ML estimates for possibly hypothetical materials

Task: estimate the ML-r2SCAN result for uranyl chloride [Pnma, #62].
Answer: static dielectric constant 8.9